1. amorphous As30Ge28Zn42: ML-r2SCAN+rVV10 (remark: a learned potential made the glass) Young's modulus 60 GPa
2. amorphous Mg38Ba62: ML-r2SCAN (remark: a learned potential made the glass; the modulus is about 15% above a fully relaxed glass's) Young's modulus 16.9 GPa
3. amorphous S63B21Mg11Sr5 oxide: ML-r2SCAN+rVV10 (remark: a learned potential made the glass) Young's modulus 42.9 GPa
4. a-CoCrLa (atomic ratio Co:Cr:La = 75:13:12): ML-r2SCAN (remark: a learned potential made the glass; the modulus is about 15% above a fully relaxed glass's) Young's modulus 95 GPa